## Nb<sub>5</sub>Si<sub>2</sub>P(111) surface [I4/mcm]
ML-DFT-r2SCAN results
work function φ: 4.04 eV

## Pd<sub>6</sub>VHf(112) surface [P4/mmm]
ML-DFT-r2SCAN results
work function φ: 4.72 eV

## Ag<sub>3</sub>Cu<sub>4</sub>(017) surface [Immm]
ML-DFT-r2SCAN results
work function φ: 4.52 eV

## WIrSe<sub>5</sub>(214) surface [P-1]
ML-DFT-r2SCAN results
work function φ: 5.32 eV

## Ga<sub>7</sub>Hf<sub>11</sub>N<sub>4</sub>(11-26) surface [P6<sub>3</sub>/mmc]
ML-DFT-r2SCAN results
work function φ: 3.80 eV

## BiVTi<sub>2</sub>(201) surface [P4<sub>2</sub>/mmc]
ML-DFT (LDA) results
work function φ: 4.06 eV

## Nb5Al3 [I4/mcm], (101) surface
ML-DFT-r2SCAN results
work function φ: 4.09 eV

## TaVSbTe6 [P-31c], (0001) surface
ML-r2SCAN+rVV10 results
work function φ: 4.83 eV

## Pt2Ca [C2/m], (13-1) surface
ML-r2SCAN+rVV10 results
work function φ: 3.76 eV

## Ru<sub>6</sub>W<sub>5</sub>(10-10) surface [P6<sub>3</sub>/mcm]
ML-DFT-r2SCAN results
work function φ: 4.66 eV

## GaPd<sub>6</sub>As(113) surface [P4/mmm]
ML-DFT-r2SCAN results
work function φ: 4.74 eV

## ZnHf<sub>3</sub>(001) surface [I4/mmm]
ML-DFT-r2SCAN results
work function φ: 4.01 eV